Values estimated by a neural network for possibly hypothetical materials (not first-principles results).

At the ML-r2SCAN+rVV10 level, glassy silicon hafnium strontium oxide (Hf/(Si+Hf+Sr) = 0.36, Sr/(Si+Hf+Sr) = 0.17) (remark: a learned potential made the glass) shows a formation energy of -3.33 eV/atom.

At the ML-r2SCAN+rVV10 level, amorphous As37Sn34Al29 oxide (remark: a learned potential made the glass) shows a formation energy of -2.05 eV/atom.

At the ML-r2SCAN+rVV10 level, glassy SiLaBON (34.8 at.% Si, 3.7 at.% La, 2.5 at.% B, 19.5 at.% O and 39.6 at.% N) (remark: a learned potential made the glass) shows a formation energy of -1.69 eV/atom.

According to ML-r2SCAN+rVV10, glassy In3As2 (remark: a learned potential made the glass) has a formation energy of -0.15 eV/atom.

At the ML-r2SCAN+rVV10 level, amorphous Si70P22Ag8 oxide (remark: a learned potential made the glass) shows a formation energy of -2.69 eV/atom.

According to ML-r2SCAN+rVV10, amorphous Nb90Hf7Zr3 oxide (remark: a learned potential made the glass) has a formation energy of -2.92 eV/atom.

According to ML-r2SCAN, melt-quenched amorphous Co-B-Cr (15 at.% B and 5 at.% Cr, balance Co) (remark: a learned potential made the glass) has a formation energy of 0.09 eV/atom.

According to ML-r2SCAN+rVV10, glassy C:H (6 at.% H, ρ = 2.408 g/cm³) (remark: a learned potential made the glass) has a formation energy of 0.55 eV/atom.

At the ML-r2SCAN+rVV10 level, amorphous Si83B15Mg2 oxynitride with 67% N (remark: a learned potential made the glass) shows a formation energy of -1.56 eV/atom.

According to ML-r2SCAN+rVV10, glassy AlHfZnON (22.3 at.% Al, 9.5 at.% Hf, 9.5 at.% Zn, 52.3 at.% O and 6.5 at.% N) (remark: a learned potential made the glass) has a formation energy of -2.83 eV/atom.

At the ML-r2SCAN+rVV10 level, glassy yttrium tantalum zirconium oxide (Ta/(Y+Ta+Zr) = 0.31, Zr/(Y+Ta+Zr) = 0.14) (remark: a learned potential made the glass) shows a formation energy of -3.60 eV/atom.

At the ML-r2SCAN+rVV10 level, glassy Te-Nb-As (29 at.% Nb and 15 at.% As, balance Te) (remark: a learned potential made the glass) shows a formation energy of -0.25 eV/atom.